Approximate values from a learned model for possibly hypothetical materials (not simulated directly)

ML-r²SCAN run on orthorhombic MgCoCuAu (space group Pmmm, orthorhombic) finished: bulk modulus B = 121 GPa
ML-r²SCAN+rVV10 run on amorphous HfBH (atomic ratio Hf:B:H = 14:56:30, ρ = 2.170 g/cm³) (remark: a learned potential made the glass) finished: formation energy per atom = -0.2 eV/atom
ML-r²SCAN run on tetragonal ZrW₂Ga₄ (space group I4/mmm, tetragonal) finished: shear modulus = 98 GPa
ML-r²SCAN run on monoclinic Ba₆YNi₅Ir₂Pb₃ (space group C2, monoclinic) finished: estimated band-gap energy = 0.0 eV
ML-r²SCAN+rVV10 run on R-3m MgCN2(11-20) on P21/c HfO2(10-1) (remark: this method failed a lab check) finished: separation work = 1.5 J m⁻²
ML-r²SCAN run on Ca2CuGaGeAs (space group P21/m) finished: formation enthalpy = -0.7 eV/atom
ML-r²SCAN run on SiTe3O8 (space group Ia-3), at 300 K finished: phonon thermal conductivity of the isotopically pure crystal = 2.4 W/(m·K)
ML-r²SCAN run on orthorhombic Pb₂SbF₇ (space group Fmm2, orthorhombic) finished: r2SCAN-calculated ε_inf = 3.1
ML-r²SCAN run on V2SnC (space group P63/mmc), (11-20) surface finished: surface energy = 1.7 J m⁻²
ML-r²SCAN run on orthorhombic Ba₂Li₇Ti₈NiN₅ (space group Imm2, orthorhombic) finished: bulk modulus B = 53 GPa
ML-r²SCAN run on amorphous Zn₃₄.₃Sn₅.₉Si₂.₇In₂.₃O₅₄.₉ (remark: a learned potential made the glass) finished: static dielectric constant = 13
ML-r²SCAN+rVV10 run on monolayer SnS₂ contacted by Al(100) finished: unrelaxed W_sep = 7.5 J m⁻²
ML-r²SCAN+rVV10 run on tetragonal Sr₅TaSbN₄ (space group P4/nmm, tetragonal), (102)-oriented surface finished: ionization potential (IP) = 2.3 eV
ML-r²SCAN+D3 run on amorphous GaTeSeS (atomic ratio Ga:Te:Se:S = 12:22:17:49) (remark: a learned potential made the glass) finished: estimated Eg excluding tail states = 1.2 eV
ML-r²SCAN+rVV10 with HSE06 band edges run on cubic LuPd(100) on top of cubic CdS(110) (remark: this method failed a lab check) finished: φBn = -0.1 eV
ML-r²SCAN run on orthorhombic Mg₂Nb₈Mo₅N₄O₈ (space group Pmn2₁, orthorhombic) finished: shear modulus = 147 GPa
ML-HSE06 + spin-orbit coupling run on junction between ZnₓMg₁₋ₓTe (x = 0.8125) and ZnTe on CdSe₀.₇₅Te₀.₂₅(110) (remark: this method failed a lab check) finished: VBO (Zn₀.₈₁₂₅Mg₀.₁₈₇₅Te − ZnTe) = -0.2 eV
ML-r²SCAN run on Sc₃Be/SiO₂ gate stack (remark: a learned potential made the glass; this method failed a lab check) finished: eWF = 3.3 eV
ML-r²SCAN+rVV10 with HSE06 band edges run on InSe(0001) [P-6m2]/tetragonal SnO₂(100) stack finished: VBO (InSe − SnO₂) = 3.1 eV
ML-r²SCAN+rVV10 run on Rh(001) on Ti-ended Ti2AlC(0001) (211 MAX structure) (remark: this method failed a lab check) finished: ideal work of separation (W_sep) = 6.4 J m⁻²
ML-r²SCAN run on orthorhombic La₁₀YNbC₆N₅ (space group Pbcm, orthorhombic) finished: shear modulus = 53 GPa
ML-r²SCAN with HSE06 band edges run on SrGe in contact with N-terminated diamond(100) (remark: this method failed a lab check) finished: φBn = 3.1 eV
ML-r²SCAN with HSE06 band edges run on Zr2Pt2GaSb (space group I-42d), Lu on Sb's site, in the growth that favours it most (remark: further charges may be stable) finished: E_form (EF at midgap) = 2.1 eV
ML-r²SCAN with HSE06 band edges run on orthorhombic Ga₄Ge₂Bi₂IrO₁₅ (space group Cmcm, orthorhombic), gallium vacancy (V_Ga) (remark: further charges may be stable) finished: (0/+) defect level above the top of the valence band = 0.4 eV
ML-r²SCAN+rVV10 with HSE06 band edges run on monolayer HfS2 on Hf(0001) (remark: this method failed a lab check) finished: φBn = 0.4 eV
ML-r²SCAN+rVV10 run on triclinic C₁₇F₁₁N₃ (space group P-1, triclinic) finished: effective mass of holes = 6 m₀
ML-r²SCAN+rVV10 with HSE06 band edges run on C15 PrMg₂(111) on top of orthorhombic AlGaN₂(100) [wurtzite (11-20)] (remark: this method failed a lab check; 4f levels left out) finished: φBn = 1.9 eV
ML-r²SCAN+rVV10 run on monoclinic Rb₂SrGe₂H₂S₇ (space group P2, monoclinic), (21-1)-oriented surface finished: surface energy = 0.4 J m⁻²
ML-r²SCAN run on monoclinic BiC₃O₆ (space group P2₁, monoclinic) finished: bulk modulus B = 31 GPa
ML-r²SCAN run on orthorhombic RbCoUS₃ (space group Cmcm, orthorhombic) (remark: without LO-TO splitting) finished: highest phonon wavenumber at q = 0 (without LO–TO splitting) = 335 1/cm
an ML model of a learned potential run on amorphous Si₁₆Sc₇.₅Al₆.₄Ti₅.₇O₆₄.₃ finished: mass density (ρ) = 2.8 g/cm^3
ML-r²SCAN with HSE06 band edges run on YB₁₂ in contact with AlAs(001) (remark: this method failed a lab check) finished: φBn = 0.7 eV